Values estimated by a neural network (not first-principles results):

[an ML model of a learned potential] amorphous Si75Ti17Ta8 oxynitride with 39% N: ρ = 3.30 g cm⁻³
[ML-r2SCAN] chalcopyrite BeGeP2(110) surface: VBM depth below vacuum = 5.65 eV
[ML-r2SCAN+rVV10] iridium(111) deposited on lithium phosphate (110) (remark: this method failed a lab check): interfacial cleavage energy = 0.65 J/m^2
[ML-r2SCAN] trigonal AuLaSSe (P3m1), at T = 300 K: lattice thermal conductivity without isotope scattering = 0.86 W m-1 K-1
[ML-r2SCAN] cubic Fe3Co20B6 (iron cobalt boride) (Fm-3m), neutral V_Co defect, cobalt chemical potential at its upper limit: ΔE_f = 1.26 eV
[ML-r2SCAN] (In2O3)0.371(Ga2O3)0.242(SnO2)0.306(TiO2)0.081 glass (remark: a learned potential made the glass): DC dielectric constant = 15.0
[ML-r2SCAN+rVV10] P6422 TaSi2(0001) on P42/nmc HfO2(101) (remark: this method failed a lab check): work of separation (WoS) = 1.64 J/m^2
[ML-r2SCAN] silicon(110)/ScIn3 interface, with interfacial Se: interfacial energy = 0.40 J/m^2
[ML-HSE06+D3] triclinic Ba4CdCs2S14U3 (P-1): predicted E_g = 1.48 eV
[ML-r2SCAN+U] monoclinic Cu3Mg2TaO6 (copper magnesium tantalum oxide) (C2/m), (010) surface plane, from the bulk band edges: VBM depth below vacuum = 4.46 eV
[ML-r2SCAN with HSE06 band edges] AuZn on 3C-SiC(001) (remark: this method failed a lab check): n-type Schottky barrier = 0.47 eV
[ML-r2SCAN] AlGaSb2(110)/hafnium dihydride interface: interfacial energy = 1.04 J/m^2